Predictions of a model fitted to DFT for real and hypothetical materials.

Formula	Space group	Functional	Result
NiSr₂Te	Cmcm	ML-r2SCAN+rVV10	imaginary part of the interband dielectric function at 1 eV 8.4
orthorhombic MgSiN₂(010)/half-Heusler DyNiSb(110) interface	-	ML-r2SCAN+rVV10	shortest distance across the interface 2.04 Å
Ga₂Ni₅Sn	I4/mmm	ML-r2SCAN meta-GGA	energy of formation including the spin-orbit interaction -0.23 eV per atom
C₈H₁₂SrN₂O₂	C2/c	ML-r2SCAN+rVV10	predicted bandgap volume deformation potential αV 1.55 eV
Ag₁₅Ga₅In₁₀Se₁₂Te₁₈	P1	ML-r2SCAN+rVV10 and r2SCAN	maximum e31,f of a clamped film 0.219 C/m²
Cl₆KNaRe	P3̄1c	ML-r2SCAN+rVV10 shifted to the HSE06 gap	c-axis refractive index at 589 nm 1.79
Ag₄As₄HfO₁₆Zr	Cm	ML-r2SCAN meta-GGA	Debye characteristic temperature 294 K
Au₄Ge₃Y	P4/mmm	ML-r2SCAN meta-GGA	predicted electronic band gap Eg with SOC included 0.00 eV
BaN₇	P2₁/c	ML-r2SCAN meta-GGA	stiffness coefficient c13 20 GPa
GaIn₂La₅	Pbam	ML-r2SCAN meta-GGA	minimum unscreened ħω_p over polarizations 1.63 eV
BaIn₉Tc₂	P6/mmm	ML-r2SCAN meta-GGA	ε2 at 633 nm 25.4
Ti3NiPd2	P4/mmm	ML-r2SCAN meta-GGA	imaginary part of the interband dielectric function at 2 eV 14.2